HfAgSi (No. 187) by ML-r2SCAN → resistivity times mean free path along worst axis 26.0 ×10⁻¹⁶ Ω m²
CaCu5P3 (Cmcm) by ML-r2SCAN → resistivity times mean free path along worst axis 39.4 ×10⁻¹⁶ Ω m²
Sr3AuGa (No. 12) by ML-r2SCAN → resistivity times mean free path along worst axis 53 ×10⁻¹⁶ Ω m²
MnNi2Cl11 (No. 140) by ML-r2SCAN → resistivity times mean free path along worst axis 144 ×10⁻¹⁶ Ω m²
CuFe7 (No. 139) by ML-r2SCAN → resistivity times mean free path along worst axis 10.5 ×10⁻¹⁶ Ω m²
Sc5Si9Au10C3 (I-4) by ML-r2SCAN → resistivity times mean free path along worst axis 60 ×10⁻¹⁶ Ω m²
NiPt2Zn3 (No. 164) by ML-r2SCAN → resistivity times mean free path along worst axis 12.7 ×10⁻¹⁶ Ω m²
Ba6La2Mg3InCu8 (P1) by ML-r2SCAN → resistivity times mean free path along worst axis 47.9 ×10⁻¹⁶ Ω m²
La3Pd2Zn9 (No. 71) by ML-r2SCAN → resistivity times mean free path along worst axis 27.0 ×10⁻¹⁶ Ω m²
Ba3ScZr2As6 (No. 12) by ML-r2SCAN → resistivity times mean free path along worst axis 64 ×10⁻¹⁶ Ω m²
Y4CuZn (No. 65) by ML-r2SCAN → resistivity times mean free path along worst axis 36.1 ×10⁻¹⁶ Ω m²
Ag4Si3Ge2 (C2/m) by ML-r2SCAN → resistivity times mean free path along worst axis 48.9 ×10⁻¹⁶ Ω m²
Mg6Au10Al (No. 162) by ML-r2SCAN → resistivity times mean free path along worst axis 14.2 ×10⁻¹⁶ Ω m²
BaCa6 (No. 2) by ML-r2SCAN → resistivity times mean free path along worst axis 39.3 ×10⁻¹⁶ Ω m²
Zr5Mn4In (P4/mmm) by ML-r2SCAN → resistivity times mean free path along worst axis 75 ×10⁻¹⁶ Ω m²
Ba2Pd3Zn4N (No. 115) by ML-r2SCAN → resistivity times mean free path along worst axis 52 ×10⁻¹⁶ Ω m²
YAu6Fe (No. 162) by ML-r2SCAN → resistivity times mean free path along worst axis 22.5 ×10⁻¹⁶ Ω m²
In6Pt2Ga (No. 71) by ML-r2SCAN → resistivity times mean free path along worst axis 16.3 ×10⁻¹⁶ Ω m²
YV3FeNi15 (No. 8) by ML-r2SCAN → resistivity times mean free path along worst axis 39.0 ×10⁻¹⁶ Ω m²
Hf4Zr3Ta2Sb3 (No. 12) by ML-r2SCAN → resistivity times mean free path along worst axis 33.5 ×10⁻¹⁶ Ω m²
Au2Ga5Al2 (No. 2) by ML-r2SCAN → resistivity times mean free path along worst axis 18.1 ×10⁻¹⁶ Ω m²
LiLa4Sc2Ga8Pd6 (No. 189) by ML-r2SCAN → resistivity times mean free path along worst axis 30.9 ×10⁻¹⁶ Ω m²
MgSc3Be9Zn2Ni3 (No. 123) by ML-r2SCAN → resistivity times mean free path along worst axis 22.4 ×10⁻¹⁶ Ω m²
MnThBiP (No. 164) by ML-r2SCAN → resistivity times mean free path along worst axis 121 ×10⁻¹⁶ Ω m²
La4MnGa2 (No. 166) by ML-r2SCAN → resistivity times mean free path along worst axis 33.0 ×10⁻¹⁶ Ω m²
Hf3GeMo3Pt2O6 (P4/mmm) by ML-r2SCAN → resistivity times mean free path along worst axis 195 ×10⁻¹⁶ Ω m²
Sr3Tc3Sn2 (No. 63) by ML-r2SCAN → resistivity times mean free path along worst axis 110 ×10⁻¹⁶ Ω m²
B5Pt (No. 189) by ML-r2SCAN → resistivity times mean free path along worst axis 22.3 ×10⁻¹⁶ Ω m²
Rh2Pt9Cu (No. 123) by ML-r2SCAN → resistivity times mean free path along worst axis 8.8 ×10⁻¹⁶ Ω m²
Ba2Pt4AuIn3 (No. 146) by ML-r2SCAN → resistivity times mean free path along worst axis 31.5 ×10⁻¹⁶ Ω m²
LaRhAuIr2 (No. 129) by ML-r2SCAN → resistivity times mean free path along worst axis 27.9 ×10⁻¹⁶ Ω m²
Sr2InSnO5 (Cmc21) by ML-r²SCAN+rVV10 → resistivity times mean free path along worst axis 423 ×10⁻¹⁶ Ω m²